Learned estimates of DFT results for materials that may not exist (not calculations)

Ti2SiNb [F-43m]; ML-DFT (r2SCAN); interband imaginary permittivity ε″ at 0.75 eV 40.2
hexagonal Mg4Pt2SnGe (magnesium platinum tin germanide) [P-6m2, no. 187]; ML-DFT (r2SCAN); interband imaginary permittivity ε″ at 0.75 eV 15.6
hexagonal Sr-Au-In compound SrAuIn [P-6m2, no. 187]; ML-r2SCAN+rVV10; interband imaginary permittivity ε″ at 0.75 eV 19.7
orthorhombic Pd3SiSn2 [Cmc21, no. 36]; ML-DFT (r2SCAN); interband imaginary permittivity ε″ at 0.75 eV 47.6